Task: estimate the ML-r2SCAN+rVV10 and r2SCAN result for Al3In2Sb5 (I-4m2).
Answer: maximum shear piezoelectric charge constant 2.63 pC/N

Task: estimate the ML-r2SCAN + spin-orbit coupling result for C$_{12}$H$_{7}$FCl$_{2}$O$_{3}$Mo (P$\bar{1}$).
Answer: SOC-induced conduction-band spin splitting 0.0 meV

Task: estimate the ML-r2SCAN meta-GGA result for GaGe$_{6}$Rh$_{4}$ (I$\bar{4}$2m).
Answer: rms electron group velocity at E$_{F}$ 4.92 ×10⁵ m/s

Q: What does ML-r2SCAN+rVV10 give for GaMnSn$_{7}$ (P$\bar{4}$3m)?
A: The atomisation energy per atom is 3.30 eV atom⁻¹.